{"compound": "Ta4CaO11", "space_group": "P6_322", "method": "ML-r2SCANh", "remark": "without LO-TO splitting", "top optical phonon [cm⁻¹]": 942}
{"compound": "NbOBr2", "space_group": "Pmmn", "system": "temperature: 300", "method": "ML-r2SCAN+rVV10", "mean lattice thermal conductivity with one isotope of each element at 300 K by the Boltzmann equation in r2SCAN [W/(m K)]": 8.4}
{"compound": "OsCu2KBr8", "space_group": "P-1", "method": "ML-r2SCAN+rVV10", "hole mass [m_e]": 4.0}
{"compound": "(Bi0.88La0.12)2O3 glass", "method": "ML-r2SCAN meta-GGA", "remark": "a learned potential made the glass", "static dielectric constant": 24.2}
{"compound": "Sc2NbV2FeRuC2", "space_group": "R3", "method": "ML-r2SCAN meta-GGA", "plasma frequency [eV]": 2.08}
{"compound": "Sc6Ti2O13", "space_group": "R-3", "system": "(11-23) surface", "method": "ML-r2SCAN meta-GGA", "ionization potential [eV]": 6.57}
{"compound": "lead diselenide", "space_group": "P2_1/c", "system": "(1 0 1) slab", "method": "ML-r2SCAN meta-GGA", "surface energy [J/m²]": 0.20}
{"compound": "Bi4Cu6In3Tl2Se17", "space_group": "P4/mmm", "method": "ML-r2SCAN+rVV10", "estimated band gap [eV]": 0.00}
{"compound": "Cu(001) bonded to FeB-structured TiSi(210)", "method": "ML-r2SCAN+rVV10", "remark": "this method failed a lab check", "work of separation [J/m²]": 3.04}
{"compound": "CaBaSiO4", "space_group": "P2_1/m", "method": "ML-r2SCAN meta-GGA", "mean electron mass [electron masses]": 0.52}
{"compound": "Hf2AuSi2", "space_group": "P4/mbm", "method": "ML-r2SCAN meta-GGA", "estimated band gap [eV]": 0.00}
{"compound": "Ti3NiS6", "space_group": "R-3", "method": "ML-r2SCAN meta-GGA", "plasma frequency [eV]": 1.99}